Estimates for ideal, clean interfaces

At the ML-r2SCAN+rVV10 level, cubic VH2 (111) grown on rhombohedral Bi (0001) shows a work of interfacial separation of 0.6 J m-2.
At the ML-r2SCAN+rVV10 level, fluorite-type NiSi2 (110) grown on cubic CuBr (110) (remark: this method failed a lab check: work of separation) shows a work of interfacial separation of 1.16 J m-2.
According to ML-r2SCAN+rVV10, orthorhombic MoP2 (111) grown on hexagonal SrAgP (10-12) (remark: this method failed a lab check: work of separation) has a work of interfacial separation of 1.54 J m-2.
At the ML-r2SCAN+rVV10 level, hexagonal Sm (0001) grown on α-Pt2Si (101) shows a work of interfacial separation of 3.63 J m-2.
At the ML-r2SCAN+rVV10 level, fluorite-type PtIn2 (111) grown on tetragonal Ti4O5 (101) shows a work of interfacial separation of 2.52 J m-2.
According to ML-r2SCAN+rVV10, tetragonal Zr5Te4 (110) grown on orthorhombic Li2PdO2 (001) (remark: this method failed a lab check: work of separation) has a work of interfacial separation of 0.98 J m-2.
According to ML-r2SCAN+rVV10, rutile RuO2 (110) grown on tetragonal TaAs (001) has a work of interfacial separation of 4.17 J m-2.
According to ML-r2SCAN+rVV10, Fd-3m MgCu2(100) on Fm-3m HfN(100) has a work of interfacial separation of 2.13 J m-2.
At the ML-r2SCAN+rVV10 level, PbFCl-type NdSF (001) grown on tetragonal Bi2O2Se (112) shows a work of interfacial separation of 0.51 J m-2.
At the ML-r2SCAN+rVV10 level, tetragonal CuAu (001) grown on orthorhombic Ni3B (010) shows a work of interfacial separation of 4.22 J m-2.
According to ML-r2SCAN+rVV10, Im-3m Cs(110) on I41/amd Mo2N(001) has a work of interfacial separation of 0.77 J m-2.
According to ML-r2SCAN+rVV10, P42/mnm TiO2(100) on Pnma Mg2SiO4(101) has a work of interfacial separation of 1.34 J m-2.
According to ML-r2SCAN+rVV10, Cmcm ZrSi(010) on C2/m Ni3Sn4(001) has a work of interfacial separation of 2.25 J m-2.
According to ML-r2SCAN+rVV10, cubic VN (100) grown on cation-ordered rock-salt Li3NbO4 (100) (remark: this method failed a lab check: work of separation) has a work of interfacial separation of 2.23 J m-2.
At the ML-r2SCAN+rVV10 level, cubic GaAs (110) grown on tetragonal AgInS2 (110) shows a work of interfacial separation of 1.38 J m-2.
At the ML-r2SCAN+rVV10 level, 1T-PdTe2 (0001) grown on hexagonal CaAgP (10-10) (remark: this method failed a lab check: work of separation) shows a work of interfacial separation of 1.34 J m-2.